| compound | theory | remark | threshold shift [V] |
|---|---|---|---|
| a-SiO₂/a-HfO₂ heterostructure with a ternary oxide interlayer of 75 cation% Nb and 25 cation% Ti | ML-DFT (r2SCAN) | a learned potential made the glass; this method failed a lab check; the HfO2 is largely crystalline | -0.199 |